Estimates, from a fitted model

# ML-estimated Debye θ [K]; ML-estimated thermal conductivity [W/(cm K)]; ML-estimated melting point [K]; ML-estimated volume per atom [Å³]
SrZrCrO6, 396 0.0308 1600 13.89
InPd3, 270 0.56 1600 15.71
Au0.11Pt0.89Te2, 198 0.082 1300 24.6
ErCu2Bi2S2O4, 250 0.0133 1300 15.82
InMn2Bi2, 153 0.059 800 25.5
InSbPd, 200 0.237 1000 21.4
Mo6Au6C, 288 0.177 1600 15.50
MgGe, 347 0.148 980 20.3
Nb1.95Fe1.05, 397 0.169 1800 15.50
CaBi4As3, 151 0.075 700 28.2
TmCa13, 215 0.65 960 43.3
Cs2Ag6S4OF, 150 0.00308 880 22.9
YAgSe2, 215 0.0100 1400 24.8
HoPd5As, 288 0.264 1700 16.30
Ca0.05Sr0.95Pt2, 231 0.210 2100 19.60
FeTeO3, 338 0.0197 1200 13.43